Predictions of a model fitted to DFT (not simulated directly)

Compound	Space group	Case	Theory	Remark	Result
Ag(111) (Fm-3m) on a MgSiN2(010) (Pna2_1) substrate	-	-	ML-r²SCAN+rVV10 with HSE06 band edges	this method failed a lab check	n-type Schottky barrier 3.0 eV
Nb3WMo8	Immm	-	ML-DFT-r2SCAN	-	ωp 7.0 eV
Ba2NdCu3O6	P4/mmm	-	ML-r²SCAN+U	-	compression modulus 107 GPa
BiCuPtS3	P212121	Fe on Bi's site	ML-r²SCAN with HSE06 band edges	further charges may be stable	(0/-) level relative to the valence band maximum 0.6 eV
Be4Nb4Si2AsPC7	Pmm2	-	ML-DFT-r2SCAN	-	compression modulus 221 GPa
MnV2Te4	C2/m	-	ML-DFT-r2SCAN	without LO-TO splitting	highest phonon wavenumber at q = 0 (without LO–TO splitting) 242 cm^-1
MnAu7	Fm-3m	neutral Mn vacancy, Mn-rich	ML-DFT-r2SCAN	-	formation energy 1.1 eV
CsRuTeO6	P-1	-	ML-DFT-r2SCAN	-	compression modulus 62 GPa
TiSb2 on F-terminated diamond(111)	-	-	ML-r²SCAN with HSE06 band edges	this method failed a lab check	n-type Schottky barrier 0.7 eV
W3Re on SiO2	-	-	ML-DFT-r2SCAN	a learned potential made the glass	W_sep (unrelaxed) 1.9 J/m2
TiPd6Sn	P4/mmm	-	ML-DFT-r2SCAN	-	compression modulus 181 GPa
NiSi2–β-Ga2O3(100) interface	-	-	ML-r²SCAN with HSE06 band edges	this method failed a lab check	n-type Schottky barrier 0.5 eV